# A fitted model's guesses

We ran ML-hybrid DFT (HSE06) on Ba₄P₂Te (I-42d) and found that its estimated band-gap energy is 1.9 eV.

We ran ML-HSE06+D3 on Zn2YAl5Te5S6 (R-3m) and found that its estimated band-gap energy is 2.5 eV.

When TiRa₂S₄ (P2₁/c) is calculated with ML-hybrid DFT (HSE06), the estimated band-gap energy is 3.3 eV.

When CeK₃ICl₈ (R3) is calculated with ML-hybrid DFT (HSE06), the estimated band-gap energy is 1.7 eV.

When ScYO₂Se (P3m1) is calculated with ML-hybrid DFT (HSE06), the estimated band-gap energy is 2.6 eV.

When Ag₆Ga₂In₃ScO₁₂ (I-42m) is calculated with ML-hybrid DFT (HSE06), the estimated band-gap energy is 1.6 eV.

We ran ML-hybrid DFT (HSE06) on C₂₆H₃₂Cl₂N₄NiO₂ (P-1) and found that its estimated band-gap energy is 3.9 eV.

We ran ML-hybrid DFT (HSE06) on B₁₂H₁₉N₃O₂ (P-1) and found that its estimated band-gap energy is 5.5 eV.

When C3H16F7N (P63) is calculated with ML-hybrid DFT (HSE06), the estimated band-gap energy is 9.6 eV.

When SnCd₃₀Se₁₆S₁₆ (Cm) is calculated with ML-hybrid DFT (HSE06), the estimated band-gap energy is 1.5 eV.

When SrFeTlTe₃ (Cmcm) is calculated with ML-hybrid DFT (HSE06), the estimated band-gap energy is 1.1 eV.

When C₁₃H₁₄F₂N₆O₂ (P-1) is calculated with ML-hybrid DFT (HSE06), the estimated band-gap energy is 4.2 eV.

When PtNaCsSe₂ (Imm2) is calculated with ML-hybrid DFT (HSE06), the estimated band-gap energy is 2.0 eV.

We ran ML-hybrid DFT (HSE06) on Y2ScAuO4 (P-6m2) and found that its estimated band-gap energy is 3.2 eV.

We ran ML-hybrid DFT (HSE06) on Fe₃MnOF₁₀ (Cc) and found that its estimated band-gap energy is 2.9 eV.

We ran ML-hybrid DFT (HSE06) on Ru₃Cr₃Ti₅YbO₁₈ (P-6m2) and found that its estimated band-gap energy is 0.2 eV.

When C₂H₃AgN₆O₂ (P2₁/c) is calculated with ML-GW (G0W0 from r2SCAN), the estimated band-gap energy is 4.8 eV.

We ran ML-hybrid DFT (HSE06) on RbLi6H16Pt3Au (P-1) and found that its estimated band-gap energy is 2.0 eV.

We ran ML-hybrid DFT (HSE06) on N8H8Se4 (P21/c) and found that its estimated band-gap energy is 3.1 eV.

We ran ML-hybrid DFT (HSE06) on tristrontium aluminate (Cm) and found that its estimated band-gap energy is 4.8 eV.

When Tl₈K₄Sb₄Se₃S₉ (Imm2) is calculated with an ML model of an optimally tuned hybrid with spin-orbit coupling, the estimated band-gap energy is 1.4 eV.

We ran ML-hybrid DFT (HSE06) on Ga₂TlMg₂FrI₁₂ (P-4m2) and found that its estimated band-gap energy is 3.3 eV.

When RuPoBr₆ (Fdd2) is calculated with ML-hybrid DFT (HSE06), the estimated band-gap energy is 1.8 eV.

We ran ML-hybrid DFT (HSE06) on Ag6HgLa6O13 (P-1) and found that its estimated band-gap energy is 3.1 eV.

When MnW₂P₃O₁₂ (R-3c) is calculated with ML-hybrid DFT (HSE06), the estimated band-gap energy is 1.1 eV.

We ran ML-hybrid DFT (HSE06) on Co₃Mn₈Ba₂I₃Cl₃₆ (P-6m2) and found that its estimated band-gap energy is 0.1 eV.

We ran ML-hybrid DFT (HSE06) on BeAsO₃ (Cmcm) and found that its estimated band-gap energy is 4.2 eV.

We ran ML-hybrid DFT (HSE06) on Ho₄TiGaNa₂ (P2/m) (remark: 4f levels left out) and found that its estimated band-gap energy is 0.0 eV.

We ran ML-hybrid DFT (HSE06) on TlYGe₄Te₉ (Pnna) and found that its estimated band-gap energy is 0.9 eV.

When Gd₄NaH₃Br₈ (Pm) is calculated with ML-HSEsol, the estimated band-gap energy is 1.0 eV.

We ran ML-hybrid DFT (HSE06) on Ag2HgSiSe3Te (P1) and found that its estimated band-gap energy is 1.3 eV.

We ran ML-HSEsol on BiIn₈Ga₇Sb₁₆ (P1) and found that its estimated band-gap energy is 0.3 eV.